Surrogate-model predictions

Task: estimate the ML-estimated HSE06 result for palladium at a carbon site paired with an oxygen atom at an interstitial site in 4H-SiC (remark: shallow levels aren't counted).
Answer: (-1/-2) level measured from the valence band maximum 2.78 eV

Q: What does estimated HSE06 give for Ta hopping via vacancies in AlAs (space group F-43m) (zinc-blende, on Al's site, paired with a vacancy of Al, charge -4)?
A: The energy barrier for diffusion (excluding formation) is 2.19 eV.